Machine-learning estimates for possibly hypothetical materials:

BaCd7Ge12O32 in Imm2 was studied in ML-DFT-r2SCAN, where its valence-band separation E_v1 − E_v2 equals 0.007 eV.
Mg2Ca2O3(OH)2 in P-3m1 was studied in ML-r2SCAN+rVV10, where its valence-band separation E_v1 − E_v2 equals 0.000 eV.
Within ML-r2SCAN+rVV10, C10H12BrNO4 in P-1 is found to have a valence-band separation E_v1 − E_v2 of 0.058 eV.
Within ML-r2SCAN+rVV10, C5H13IN2O2S in P21/m is found to have a valence-band separation E_v1 − E_v2 of 0.001 eV.
Rb7TaAs4 in Pmn21 was studied in ML-r2SCAN+rVV10, where its valence-band separation E_v1 − E_v2 equals 0.001 eV.
Sr5Te2Se2O in I4/mmm was studied in ML-r2SCAN+rVV10, where its valence-band separation E_v1 − E_v2 equals 0.000 eV.
Within ML-r2SCAN+rVV10, Na4TlBr5 in Amm2 is found to have a valence-band separation E_v1 − E_v2 of 1.267 eV.
Within ML-r2SCAN+rVV10, C8H20Cl4Br2Pb in P21/c is found to have a valence-band separation E_v1 − E_v2 of 0.209 eV.
Within ML-DFT-r2SCAN, Ca2MgN2 in P21/c is found to have a valence-band separation E_v1 − E_v2 of 0.005 eV.
MgY2Te4 in Pnma was studied in ML-r2SCAN+rVV10, where its valence-band separation E_v1 − E_v2 equals 0.007 eV.
AcSi3N5 in P212121 was studied in ML-DFT-r2SCAN, where its valence-band separation E_v1 − E_v2 equals 0.002 eV.
Within ML-r2SCAN+rVV10, K8H3Cl4F in R-3m is found to have a valence-band separation E_v1 − E_v2 of 0.005 eV.
Ga4SiSb2Se in Pnc2 was studied in ML-r2SCAN+rVV10, where its valence-band separation E_v1 − E_v2 equals 0.004 eV.
Within ML-r2SCAN+rVV10, RbYSnSe3 in P21/m is found to have a valence-band separation E_v1 − E_v2 of 0.608 eV.
Cs2C3O3Cl3H in Cmcm was studied in ML-DFT-r2SCAN, where its valence-band separation E_v1 − E_v2 equals 0.001 eV.
Within ML-r2SCAN+rVV10, CdAuF5 in P-1 is found to have a valence-band separation E_v1 − E_v2 of 0.220 eV.
Within ML-DFT-r2SCAN, NaPO3 in R-3 is found to have a valence-band separation E_v1 − E_v2 of 0.002 eV.
Within ML-DFT-r2SCAN, AgInHfF6 in P312 is found to have a valence-band separation E_v1 − E_v2 of 1.092 eV.
C21H30LiF6Sb in R3 was studied in ML-r2SCAN+rVV10, where its valence-band separation E_v1 − E_v2 equals 0.027 eV.
BaCdOSe in P63mc was studied in ML-r2SCAN+rVV10, where its valence-band separation E_v1 − E_v2 equals 0.000 eV.
CH4LuP2O7 in P21/c was studied in ML-DFT-r2SCAN, where its valence-band separation E_v1 − E_v2 equals 0.000 eV.
Within ML-DFT-r2SCAN, NaNO3 (nitrate of soda) in R-3c is found to have a valence-band separation E_v1 − E_v2 of 0.004 eV.
Ca2UO2(PO4)2 in C2/m was studied in ML-DFT-r2SCAN, where its valence-band separation E_v1 − E_v2 equals 0.099 eV.
TmAgGeTe3 in P3m1 was studied in ML-r2SCAN+rVV10, where its valence-band separation E_v1 − E_v2 equals 0.138 eV.